A fitted model's guesses for materials that may not exist (not simulated directly)

ML-r²SCAN run on amorphous Co74Si10B10Cu6 (remark: a learned potential made the glass) finished: formation energy = 0.02 eV/atom
ML-r2SCAN+rVV10 run on Si19Al9.5K8.7La2.4O60.3 glass (remark: a learned potential made the glass) finished: formation energy = -3.02 eV/atom
ML-r2SCAN+rVV10 run on aluminum-silicon-selenium glass (29 at.% Al, 53 at.% Si and 18 at.% Se) (remark: a learned potential made the glass) finished: formation energy = -0.20 eV/atom
ML-r2SCAN+rVV10 run on Al17.6Si9.8Hf10.1O55N7.5 glass (remark: a learned potential made the glass) finished: formation energy = -3.02 eV/atom
ML-r2SCAN+rVV10 run on Si29.7Al8Sr4.2O23.3N34.9 glass (remark: a learned potential made the glass) finished: formation energy = -1.87 eV/atom
ML-r2SCAN+rVV10 run on amorphous Ta39As29Ga24Si8 oxide (remark: a learned potential made the glass) finished: formation energy = -2.39 eV/atom
ML-r2SCAN+rVV10 run on amorphous Mg34W33In18Ag15 oxide (remark: a learned potential made the glass) finished: formation energy = -2.24 eV/atom
ML-r2SCAN+rVV10 run on W2Si3 glass (1.766 g/cc) (remark: a learned potential made the glass) finished: formation energy = 0.31 eV/atom